Rough figures, taken from calculations and perturbed at random.

If approximate HSE06 + spin-orbit coupling is used for the InxAl1−xAs (x = 0.4375)/InxAl1−xP (x = 0.4375) interface on a (001) In0.875Ga0.125P substrate, the resulting valence band offset Ev(In0.4375Al0.5625As) − Ev(In0.4375Al0.5625P) is 0.46 eV.
Within the approximate r2SCAN meta-GGA approximation, the maximum saddle-point energy of jumps in which the solute moves for V_Ir-mediated Ru_Ir diffusion in fcc iridium takes the value 2.80 eV.
Note on the (N_O–Zn_Ga) defect complex in monoclinic gallium oxide: (3+/2+) thermodynamic transition level above the valence band edge with approximate HSE06 hybrid DFT is about 1.67 eV.
The electron injection barrier shift obtained with approximate r2SCAN (Ansatz, unrelaxed) for substitutional S on Si site 1 (3 Ge and 1 Si neighbors) in layer 2 of the a-Ti0.50(Si,Ge)0.50/Si0.5Ge0.5 interface (sample 11) is -0.76 eV.
Checked the approximate r2SCAN (VASP, relaxed) electron injection barrier shift for substitutional Sb on the Ge site coordinated by 2 Ti and 3 Ge (site 3) in an amorphous Ti0.33(Si,Ge)0.67 contact layer on Si0.5Ge0.5 (sample 1) and got about -0.20 eV.
The approximate r2SCAN+rVV10 with HSE06 band edges value of the conduction band offset Ec(PbO) − Ec(Mo0.25W0.75Te2) for the PbO/MoxW1−xTe2 (x = 0.25) vdW heterojunction is 1.74 eV.
Approximate HSE06 hybrid DFT | the (Li_Zn–V_O) defect complex in B4 zinc oxide | metastable (1+/0) thermodynamic transition level below the conduction band edge | about -0.05 eV
Estimated n-type Schottky barrier for the SiGe(001)/Hf2Si interface (approximate r2SCAN with HSE06 band edges): 0.75 eV.
Next is the WSeS/SnS vdW heterojunction (remark: this method failed a lab check: barrier for holes), where approximate r2SCAN+rVV10 with HSE06 band edges puts the valence band offset Ev(SnS) − Ev(WSeS) at 0.83 eV.
Turning to Co_i migration in β-gallium oxide (+1 charge state, unpaired electrons: 2), the approximate r2SCAN meta-GGA Em along [0 1 0] amounts to about 0.5 eV.
[approximate HSE06 hybrid DFT] The metastable (3+/2+) thermodynamic transition level below the conduction band edge for the (Ge_Zr–N_O) defect complex in monoclinic zirconia (P21/c, no. 14) is 3.2 eV.
Checked the approximate r2SCAN meta-GGA Gibbs energy of GB segregation for lithium in aluminum at 800 K and got about -0.21 eV.
Note on Al on B's site next to Si on B's site in h-BN (P63/mmc): (0/1-) thermodynamic transition level below the conduction band edge with approximate HSE06 hybrid DFT is about 2.2 eV.
